Output of a DFT surrogate for real and hypothetical materials (not simulated directly).

compound	space group	functional	remark	estimated onset above band gap [eV]
K3LiBe2F8	P-3m1	ML-r²SCAN shifted to the HSE06 gap	-	0.212
Ca10GaTi8NbSi10O50	P-1	ML-r²SCAN shifted to the HSE06 gap	-	0.144
Cu3Ba2KS5	C2/m, monoclinic	ML-r²SCAN shifted to the HSE06 gap	-	0.326
C13H16B4O2	P-1, triclinic	ML-r²SCAN+rVV10 shifted to the HSE06 gap	-	0.049
ScCaCsBr6	P-31c, trigonal	ML-r²SCAN+rVV10 shifted to the HSE06 gap	-	0.021
InScAg2O4	P-3m1, trigonal	ML-r²SCAN shifted to the HSE06 gap	-	1.475
C8H20Cl4N2Pb	P21/c	ML-r²SCAN shifted to the HSE06 gap+SOC	-	0.016
In3PuY4La2Se10	P-1, triclinic	ML-r²SCAN+rVV10 shifted to the HSE06 gap	-	0.320
RbCaFeAsF5	P4/nmm	ML-r²SCAN shifted to the HSE06 gap	-	0.271
KAg2TaS4	Ama2	ML-r²SCAN+rVV10 shifted to the HSE06 gap	-	0.187
Cd2Ag2Sr2S5	C2/c, monoclinic	ML-r²SCAN shifted to the HSE06 gap	-	0.152
Si2H3N3O5SZn2	Pnma, orthorhombic	ML-r²SCAN+rVV10 shifted to the HSE06 gap	-	0.585
Na2KPO4	I-42m, tetragonal	ML-r²SCAN+U shifted to the HSE06 gap	-	1.168
Ca2MgSbAs	Cmc21	ML-r²SCAN+rVV10 shifted to the HSE06 gap	-	0.547
NdPoF	P3, trigonal	ML-r²SCAN shifted to the HSE06 gap	4f levels left out	0.183
MgCd4O5	I-4	ML-r²SCAN shifted to the HSE06 gap	-	0.006
RhPSe	Pca2_1, orthorhombic	ML-r²SCAN shifted to the HSE06 gap	-	0.521
GeNaPO	P4/nmm, tetragonal	ML-r²SCAN shifted to the HSE06 gap	-	0.992
Cs2KMoF6	Fm-3m	ML-r²SCAN+U shifted to the HSE06 gap	-	2.642
Zr2NbNa3O8	P-3m1, trigonal	ML-r²SCAN shifted to the HSE06 gap	-	0.378
BaPdW2O8	C2/m, monoclinic	ML-r²SCAN shifted to the HSE06 gap	-	0.310
C6H7IClSb	P-1	ML-r²SCAN+rVV10 shifted to the HSE06 gap	-	0.115
C13H19NO3	P-1, triclinic	ML-r²SCAN+rVV10 shifted to the HSE06 gap	-	0.052
ordered Ga1.5Al0.5S3	Cmc2_1, orthorhombic	ML-r²SCAN+rVV10 shifted to the HSE06 gap	-	0.203